These calculated values have been blurred a little, so none is exact

F diffusing interstitially in monoclinic ZrO2 (charge state -1) was studied in approximate r²SCAN (remark: The lowest form's or the saddle's largest moves, in the smaller cell and then in HSE06, add up to over 0.8 Å, so HSE06's value is less sure), where its migration barrier within the (1 0 0) plane equals 1.68 eV.

Ag migration by the interstitial mechanism in ZnO (space group P63mc) (wurtzite, charge +1) was studied in approximate r²SCAN, where its migration barrier within the (0 0 1) plane equals 0.18 eV.

Within approximate r²SCAN, diffusion of the In(Ti)-V(Ti) complex in hcp Ti is found to have a migration barrier within the (0 0 1) plane of 1.27 eV.

W diffusing interstitially in tetragonal SrTiO3 (charge state +6) was studied in approximate r²SCAN (remark: In r2SCAN a form with the displaced host atom further from the guest, or the host further rearranged, lies up to 0.1 eV below the lowest compact form), where its 3D migration energy barrier Em equals 3.89 eV.

Within approximate r²SCAN, diffusion of the C(O)-V(O) complex in β-Ga2O3 (charge state 0) is found to have a migration barrier along [0 1 0] of 2.73 eV.

Within approximate r²SCAN, H diffusing interstitially in ordered ferroelectric Hf0.5Zr0.5O2 (charge state +1) is found to have a migration barrier within the (0 1 0) plane of 0.65 eV.

Within approximate HSE, S diffusing interstitially in zinc-blende InP (charge state 0) is found to have a 3D migration energy barrier Em of 0.88 eV.

Within approximate r²SCAN, Sb diffusing interstitially in hexagonal La2O3 (charge state -1) is found to have a migration barrier within the (0 0 1) plane of 0.02 eV.

Diffusion of the Ti(Cd)-V(Cd) complex in zinc-blende CdTe (charge state 0) was studied in approximate r²SCAN, where its 3D migration energy barrier Em equals 1.24 eV.

Al migration by the vacancy mechanism in BAs (space group F-43m) (zinc-blende, on B's site, paired with a vacancy of B, charge -3) was studied in approximate r²SCAN (remark: The r2SCAN search in 216 sites also met a path whose top is at only about 3.4 eV), where its 3D migration energy barrier Em equals 3.75 eV.

Within approximate HSE, As diffusing interstitially in wurtzite AlN (charge state -1) is found to have a 3D migration energy barrier Em of 1.39 eV.

Within approximate r²SCAN, diffusion of the Nb(Ni)-V(Ni) complex in fcc Ni is found to have a 3D migration energy barrier Em of 0.44 eV.

Within approximate r²SCAN, diffusion of the Zr(Ti)-V(Ti) complex in anatase TiO2 (charge state -4) (remark: The r2SCAN search in 96 sites also met a path whose top is at only about 2.0 eV) is found to have a 3D migration energy barrier Em of 2.52 eV.